# Values estimated by a neural network for materials that may not exist (not calculations)

We ran ML-r2SCAN with HSE06 band edges on a sulfur vacancy defect in ZnCS₃ [R3̄c, rhombohedral] (remark: further charges may be stable) and found that its (0/-) CTL above the VBM is 2.12 eV.
When hydrogen at an interstitial site in rhodium trifluoride [R3̄c, rhombohedral] is calculated with ML-HSE06 (remark: further charges may be stable), the (0/-) CTL above the VBM is 2.81 eV.
When a tin vacancy defect in magnesium metastannate [C2/c, monoclinic] is calculated with ML-HSE06 (remark: further charges may be stable), the (0/-) CTL above the VBM is 2.22 eV.
When substitutional iron on the vanadium site in trisodium vanadate [Pmn2₁, orthorhombic] is calculated with ML-PBE0 (remark: further charges may be stable), the (0/-) CTL above the VBM is 3.44 eV.
When N on S's site in Cu2HgSiSe2S2 [Fmm2] is calculated with ML-r2SCAN with HSE06 band edges (remark: further charges may be stable), the (0/-) CTL above the VBM is 0.28 eV.
When K on Ba's site in BaMg2P2 [P-3m1] is calculated with ML-HSE06 (remark: further charges may be stable), the (0/-) CTL above the VBM is 0.02 eV.
When an oxygen vacancy defect in indium tantalate [C2/m, monoclinic] is calculated with ML-HSE06 (remark: further charges may be stable), the (0/-) CTL above the VBM is 4.48 eV.
When a zinc-on-iron antisite defect in Fe₁₄Zn₃O₂₄ [Cm, monoclinic] is calculated with ML-r2SCAN with HSE06 band edges (remark: further charges may be stable), the (0/-) CTL above the VBM is 0.78 eV.
When substitutional tungsten on the terbium site in ZnTbCsSe₃ [Cmcm, orthorhombic] is calculated with ML-r2SCAN+rVV10 with HSE06 band edges (remark: further charges may be stable; 4f levels left out), the (0/-) CTL above the VBM is 2.49 eV.
When a tungsten-on-sulfur antisite defect in tungsten disulphide [P6₃/mmc, hexagonal] is calculated with ML-HSE06 (remark: further charges may be stable), the (0/-) CTL above the VBM is 1.17 eV.
We ran ML-DD-RSH-CAM on Ag on Sr's site in SrAg2SnSe4 [I222] (remark: further charges may be stable) and found that its (0/-) CTL above the VBM is 0.00 eV.
We ran ML-HSE06 on substitutional chlorine on the selenium site in YLiSe₂ [P1̄, triclinic] (remark: further charges may be stable) and found that its (0/-) CTL above the VBM is 2.68 eV.
When substitutional nitrogen on the selenium site in Sb₄P₆Se₁₈ [P2₁/c, monoclinic] is calculated with ML-HSE06 (remark: further charges may be stable), the (0/-) CTL above the VBM is 0.23 eV.
When a germanium vacancy defect in ZnHgGeS₄ [I4̄, tetragonal] is calculated with ML-DD-RSH-CAM (remark: further charges may be stable), the (0/-) CTL above the VBM is 2.44 eV.
We ran ML-r2SCAN with HSE06 band edges on Al on Sn's site in MgSn(BO3)2 [R-3] (remark: further charges may be stable) and found that its (0/-) CTL above the VBM is 1.70 eV.
We ran ML-HSE06 on substitutional sulfur on the fluorine site in MgCaF₄ [Cmc2₁, orthorhombic] (remark: further charges may be stable) and found that its (0/-) CTL above the VBM is 4.72 eV.
We ran ML-r2SCAN with HSE06 band edges on substitutional tin on the oxygen site in Pd₂La₂O₅ [P4₂/m, tetragonal] (remark: further charges may be stable) and found that its (0/-) CTL above the VBM is 1.88 eV.
When a selenium vacancy defect in Ag₃Zn₂Mn₃Sr₄Se₁₂ [P2₁/c, monoclinic] is calculated with ML-DD-RSH-CAM (remark: further charges may be stable), the (0/-) CTL above the VBM is 1.11 eV.
When P on S's site in Ag2ZnGeS4 [I-4] is calculated with ML-r2SCAN with HSE06 band edges (remark: further charges may be stable), the (0/-) CTL above the VBM is 1.18 eV.
We ran ML-HSE06 on substitutional tin on the arsenic site in Ga₄ZnAs₄S [R3m, rhombohedral] (remark: further charges may be stable) and found that its (0/-) CTL above the VBM is 0.24 eV.
When substitutional nitrogen on the tellurium site in AgYBaTe₃ [Cmcm, orthorhombic] is calculated with ML-HSE06 (remark: further charges may be stable), the (0/-) CTL above the VBM is 0.00 eV.
We ran ML-HSE06 on substitutional lithium on the zinc site in Zn₃Ba₃Te₂O₁₂ [Ia3̄d, cubic] (remark: further charges may be stable) and found that its (0/-) CTL above the VBM is 0.64 eV.
We ran ML-r2SCAN with HSE06 band edges on substitutional lithium on the zinc site in ZnCdSi₂P₄ [I4̄, tetragonal] (remark: further charges may be stable) and found that its (0/-) CTL above the VBM is 0.05 eV.
When substitutional lithium on the calcium site in huntite (CaMg₃C₄O₁₂) is calculated with ML-r2SCAN with HSE06 band edges (remark: further charges may be stable), the (0/-) CTL above the VBM is 1.73 eV.